Surrogate-model predictions

## anatase titania (I41/amd), pair made of a Mn interstitial and a vanadium interstitial
surrogate DFT-HSE06 results
pairing energy ((Mn_i–vanadium_i)⁺⁸ from Mn_i⁺⁵ + vanadium_i⁺³, energy cost of separating the pair): -1.29 eV

## polar orthorhombic HfO2, As on O's site next to Y on Hf's site
estimated HSE06 results
remark: shallow levels aren't counted
ε(0/-2) referenced to the valence band edge: 2.77 eV

## low quartz (SiO2), Na on the Si site paired with Se on the O site
ML-HSE06 results
remark: shallow levels aren't counted
E_C − ε(-1/-3): 2.57 eV

## rock-salt MgO, C_i-Na_i pair
ML-estimated HSE06 results
remark: shallow levels aren't counted
transition level above valence band (+1/0): 4.17 eV

## hexagonal La2O3, complex of W replacing a La atom and Zr at a La site
ML-estimated HSE06 results
reaction energy gain for W_La(-3) + Zr_La(-1) → W_La–Zr_La(-4): 0.51 eV

## 2H-WSe2 (P63/mmc), Cl on Se's site next to interstitial Li
ML-predicted HSE06 results
reaction energy gain for Cl_Se(+1) + Li_i(+1) → Cl_Se–Li_i(+2): -0.38 eV

## Al2O3, As_O with a neighbouring V_O with charge +1, corundum
ML-r2SCAN results
hopping barrier for long-range diffusion: 3.07 eV

## h-BN (P63/mmc), complex of a calcium atom occupying a boron site and a B_i interstitial
ML-HSE06 results
remark: shallow levels aren't counted
transition level above valence band (0/-1): 5.07 eV

## beta-SiC, S on C's site next to interstitial Cl
ML-estimated HSE06 results
binding energy (positive if they attract) (S_C(+2) + Cl_i(-1) → S_C–Cl_i(+1)): 0.97 eV

## bixbyite Y2O3, interstitial Se atoms with charge 0
surrogate r2SCAN results
migration energy: 1.16 eV

## CdTe, interstitial Ta atom with charge 0, zinc-blende
estimated r2SCAN results
diffusion barrier: 1.05 eV

## wurtzite AlN, complex of a Cd atom occupying an Al site and a Te_N substitution
estimated HSE06 results
charge-neutral pair binding energy: 5.23 eV

## wurtzite ZnO (P63mc), nearest-neighbor pair of substitutional C on the Zn sublattice and As replacing a Zn atom
estimated HSE06 results
binding energy of the +3 complex: 0.23 eV

## litharge-type SnO, interstitial N atom [+1]
estimated r2SCAN results
migration barrier: 1.26 eV

## monoclinic ZrO2 (P21/c), N on O's site next to Na on Zr's site
ML-predicted HSE06 results
complex binding energy with E_F at the conduction band's bottom: -0.9 eV

## GaAs (F-43m), C migration by the interstitial mechanism, zinc-blende, charge -1
surrogate r2SCAN results
migration barrier: 0.91 eV